Predictions of a model fitted to DFT for possibly hypothetical materials (not first-principles results):

## YHI2 (R3m)
ML-HSE06 results
estimated energy band gap: 3.62 eV

## ordered Mg$_{0.8}$Hg$_{0.2}$S (#160)
ML-r2SCAN+rVV10 results
B$_0$: 60 GPa